CdIn2O4 (cadmium indate) [Fd-3m] was studied in ML-DFT-r2SCAN, where its ΔHf equals -1.69 eV/atom.
Cu3GeO2(PO4)2 [P21/m] was studied in ML-r2SCAN and HSE06, where its static dielectric constant ε0 equals 7.9.
Within ML-DFT-r2SCAN, the (111) surface of Mg3Bi2 (magnesium bismuthide) [Ia-3] is found to have a valence band maximum below the vacuum level of 4.39 eV.
Within ML-HSE06 + SOC, In0.5625Ga0.4375As/Al0.0625Ga0.9375As0.5Sb0.5 on InP(001) (remark: this method failed a lab check) is found to have a CBM of the second layer relative to the first layer of 0.54 eV.